Rough figures, taken from calculations and perturbed at random.

Using approximate HSE06+SOC, we find that the electron barrier from the first layer into the second for InGaAs (75% In)/InP on InP(001) is 0.35 eV.
Checked the approximate HSE06+SOC electron barrier from the first layer into the second for Al0.3125Ga0.6875As0.625P0.375/In0.1875Al0.4375Ga0.375P on GaAs0.375P0.625(001) and got about -0.22 eV.
According to approximate HSE06+SOC, the electron barrier from the first layer into the second for Al0.0625Ga0.9375As0.25P0.75/GaP on GaP(001) equals about -0.1 eV.
The approximate HSE06+SOC value of the electron barrier from the first layer into the second for Al0.25Ga0.75N/GaN on Mg0.125Zn0.875O(0001) is about -0.41 eV.
[approximate HSE06+SOC] The electron barrier from the first layer into the second for InP/In0.8125Al0.1875As0.9375P0.0625 on InP(001) is -0.2 eV.
